Approximate values: calculated results with some random noise added.

The (+1/0) defect level above the top of the valence band obtained with approximate PBE0 for Hf on Zr's site next to Nb on Zr's site in monoclinic ZrO2 (P21/c) is about 3.75 eV.
We report the approximate r2SCAN lowest energy found at a separation of 4.23 Å relative to the nearest-neighbor pair (charge state 0) for a N–Si defect pair (N_O–Si_Al) in theta-alumina (C2/m, monoclinic) as 0.81 eV.
The approximate r2SCAN+rVV10 with HSE06 band edges functional places the φ_Bp for monolayer MoS₂ on a Ni(100) electrode (remark: this method failed a lab check: a barrier's change between two contacts, against spectra) at 1.63 eV.
In approximate HSE06, the 3D migration barrier associated with Ga migration by the interstitial mechanism in LaAlO3 (R-3c, rhombohedral, charge +1) is about 0.53 eV.
Next is a (101̄2) Ru GB with C solute in interstitial void 1, where approximate LDA (Quantum ESPRESSO, on a learned potential's structure) puts the grain boundary segregation energy per defect at about -0.3 eV.
The approximate r2SCAN result for the lowest energy found at a separation of 3.85 Å relative to the nearest-neighbor pair (charge state +2) of a Sb–Sb defect pair (Sb_Si–Sb_Si) in silicon-I is -0.03 eV.
The approximate r2SCAN+rVV10 with HSE06 band edges value of the CBO (GeI₂ − GaS) for the GeI₂/GaS vdW heterojunction is -0.13 eV.
Approximate r2SCAN (VASP, on a learned potential's structure, coarse mesh) grain boundary segregation energy per defect for a Σ11(113) Mo grain boundary with B segregated to interstitial site 1: -3.10 eV.
Checked the approximate HSE06 with spin–orbit coupling CBO (In₀.₅Ga₀.₅As₀.₃₁₂₅Sb₀.₆₈₇₅ − In₀.₃₁₂₅Ga₀.₆₈₇₅As₀.₃₇₅Sb₀.₆₂₅) for the In₀.₃₁₂₅Ga₀.₆₈₇₅As₀.₃₇₅Sb₀.₆₂₅/In₀.₅Ga₀.₅As₀.₃₁₂₅Sb₀.₆₈₇₅ heterojunction (substrate: InAs₀.₇₅Sb₀.₂₅(001)) and got 0.1 eV.
The approximate r2SCAN prediction for the E_m (3D, upper bound) of interstitial Co diffusion in bulk 2H-tungsten diselenide (q=0, unpaired electrons: 1) (remark: At the lowest form or the saddle a carrier is only weakly bound, and spreads over much of the supercell) is 2.1 eV.
For Sn on Zn's site next to interstitial H in wurtzite ZnO (P63mc) (remark: Sn_Zn–H_i(+3) is lower with its parts further apart), the metastable (+3/+2) defect level below the bottom of the conduction band at the approximate HSE06 level of theory is about 0.52 eV.
When diffusion of O-site Cl via O vacancies in rhombohedral lithium tantalate (q=+3) (remark: The guest and the vacancy have formal charges of one sign, so they may repel, and be kept together only by the definition) is treated with approximate r2SCAN, the migration barrier in the (0 0 1) plane is 1.9 eV.
Result for a Mg–Li defect pair (Mg_Hf–Liᵢ) in monoclinic hafnium oxide, approximate HSE06 level, metastable (0/-1) defect level above the top of the valence band: about 0.86 eV.
Evaluating the n-SBH change for sample 4 of the junction between Si₀.₅Ge₀.₅ and amorphous Ti₀.₃₃(Si,Ge)0.67 with Al in place of Ge (atomic layer 2, site 4, first coordination shell: 1 Ti, 3 Ge, 1 Si) with approximate HSE06 (VASP, unrelaxed) gives about 0.24 eV.
Our approximate HSE06 estimate of the (0/-1) defect level below the bottom of the conduction band for C on O's site in hexagonal La2O3 (P-3m1) is about 2.49 eV.
What does approximate HSE06 give for the (+1/0) defect level below the bottom of the conduction band of a Si-site vacancy (V_Si) in 4H-silicon carbide (P6₃mc, hexagonal) (remark: v_Si(+1) can rearrange into a lower defect; v_Si can rearrange into a lower defect; at or just beyond a band edge in HSE06)? about 3.0 eV.
